Machine-learning estimates, not calculations

| crystal | space group | system | theory | result |
|---|---|---|---|---|
| alpha-quartz silica | P3221 | Si vacancy paired with interstitial K (V_Si–K_i) | ML-predicted HSE06 hybrid DFT | binding energy of the complex for Fermi level at the conduction band minimum (isolated defects minus complex) 2.8 eV |
| cadmium telluride | - | Br substitutional on Te paired with a F substitutional on Te (Br_Te–F_Te) | estimated HSE06 hybrid DFT | binding energy of the complex for Br_Te[+] + F_Te[+] -> (Br_Te–F_Te)[2+] (isolated defects minus complex) 0.02 eV |
| zircon (ZrSiO4) | - | La substitutional on Zr paired with a Na substitutional on Zr (La_Zr–Na_Zr) | ML-estimated HSE06 hybrid DFT | binding energy of the complex for La_Zr[-] + Na_Zr[-] -> (La_Zr–Na_Zr)[2-] (isolated defects minus complex) 0.05 eV |
| silicon | - | interstitial Li paired with interstitial N (Li_i–N_i) | estimated HSE06 hybrid DFT | binding energy of the complex for Li_i[+] + N_i[-] -> (Li_i–N_i)[0] (isolated defects minus complex) 1.37 eV |